These calculated values have been blurred a little, so none is exact

Within approximate hybrid DFT (HSE06), Zn_Si-In_Si in diamond cubic Si [Fd-3m] is found to have an acceptor ionization energy (−1/0) of 0.25 eV.
Within approximate hybrid DFT (HSE06), Ga_Si-Ga_Si in quartz (SiO2) [P3221] is found to have a binding energy for Ga_Si (q = -1) + Ga_Si (q = -1) -> (Ga_Si–Ga_Si) (q = -2) (isolated defects minus complex) of -0.58 eV.
Interstitial N (N_i) diffusion in Ge [Fd-3m] (diamond-cubic, 1- charge state) was studied in approximate DFT (r2SCAN) (remark: At the lowest form or the saddle a carrier is only weakly bound, and spreads over much of the supercell), where its energy barrier for three-dimensional migration equals 0.14 eV.
Within approximate DFT (r2SCAN), F migration by the interstitial mechanism in TiO2 [I41/amd] (anatase, charge -1) is found to have an energy barrier for three-dimensional migration of 0.03 eV.
Interstitial Au (Au_i) diffusion in MgO [Fm-3m] (rock-salt, 1- charge state) was studied in approximate DFT (r2SCAN), where its energy barrier for three-dimensional migration equals 0.93 eV.
O_i-B_Si in β-Si3N4 was studied in approximate hybrid DFT (HSE06) (remark: the host may rearrange around B_Si–O_i(-3); B_Si–O_i can rearrange into a lower defect), where its transition level (−3/−1) above E_v equals 3.1 eV.
Within approximate hybrid DFT (HSE06), B_N-B_N in hexagonal BN is found to have an acceptor ionization energy (−1/0) of 3.74 eV.
Within approximate hybrid DFT (HSE06), N_O-Al_Zr in monoclinic ZrO2 [P21/c] (remark: the host may rearrange around Al_Zr–N_O(0)) is found to have a transition level (−2/0) above E_v of 2.78 eV.
Y on Al's site next to Zr on Al's site in wurtzite AlN [P63mc] was studied in approximate hybrid DFT (HSE06), where its binding energy for Y_Al (q = 0) + Zr_Al (q = -1) -> (Y_Al–Zr_Al) (q = -1) (isolated defects minus complex) equals 0.45 eV.
Zr_Ga-Ti_Ga in beta-Ga2O3 [C2/m] was studied in approximate hybrid DFT (HSE06), where its binding energy for neutral defects (isolated defects minus complex) equals 0.26 eV.
Ti_Hf-P_Si in hafnon (HfSiO4) was studied in approximate hybrid DFT (HSE06), where its binding energy for neutral defects (isolated defects minus complex) equals 3.6 eV.
Within approximate hybrid DFT (HSE06), Sn_Zn-Sn_Zn in wurtzite ZnO [P63mc] (remark: Sn_Zn–Sn_Zn(+4) may not be converged) is found to have a binding energy for Fermi energy at mid-gap (isolated defects minus complex) of -1.44 eV.
Within approximate hybrid DFT (HSE06), V_Zr-W_Hf in HfZrO4 [Pc] (ordered arrangement of the alloy atoms) (remark: some electrons of W_Hf–v_Zr(-7) may be the host's own; W_Hf–v_Zr(-7) may not be converged; a level of W_Hf–v_Zr may be missing) is found to have a transition level (−7/−4) above E_v of 5.45 eV.
V_Zr-mediated Cu_Zr diffusion in ZrN [Fm-3m] (rock-salt) was studied in approximate DFT (r2SCAN), where its energy barrier for three-dimensional migration equals 3.11 eV.
Within approximate DFT (r2SCAN), V_Co-mediated Ge_Co diffusion in Co [P63/mmc] (hcp) is found to have an energy barrier for three-dimensional migration of 1.04 eV.
Within approximate hybrid DFT (HSE06), F_i-Cl_C in 4H-SiC [P63mc] is found to have a binding energy for neutral defects (isolated defects minus complex) of 3.77 eV.
Mg_Al-Ca_Al in α-Al2O3 was studied in approximate hybrid DFT (HSE06), where its double acceptor level (−2/−1) above E_v equals 2.17 eV.
Within approximate DFT (r2SCAN), interstitial Pt (Pt_i) diffusion in Si2N2O [Cmc21] (orthorhombic, neutral charge state) is found to have an E_mig along [0 0 1] of 0.9 eV.
Within approximate hybrid DFT (HSE06), F on O's site next to a vacancy of Hf in HfO2 [Pca21] (remark: the host may rearrange around F_O–v_Hf(0); F_O–v_Hf can rearrange into a lower defect) is found to have an acceptor ionization energy (−1/0) of 2.05 eV.
Within approximate hybrid DFT (HSE06), V_Al-Ca_La in rhombohedral perovskite LaAlO3 is found to have a binding energy for Ca_La (q = -1) + V_Al (q = -3) -> (Ca_La–V_Al) (q = -4) (isolated defects minus complex) of -0.18 eV.
Within approximate hybrid DFT (HSE06), Hf_In-C_O in bixbyite In2O3 (remark: C_O–Hf_In(+2) has rearranged away from the named sites) is found to have a transition level (0/+2) above E_v of 2.37 eV.
Within approximate hybrid DFT (HSE06), V_Be-V_Be in bromellite (BeO) (remark: v_Be–v_Be can rearrange into a lower defect) is found to have an acceptor ionization energy (−1/0) of 2.22 eV.
Within approximate hybrid DFT (HSE06), Al_C-Al_C in diamond (C) is found to have an acceptor ionization energy (−1/0) of 4.16 eV.
Interstitial H next to interstitial O in zinc-blende SiGe [F-43m] (an ordered alloy) was studied in approximate hybrid DFT (HSE06), where its binding energy for Fermi energy at the valence band edge (isolated defects minus complex) equals 0.46 eV.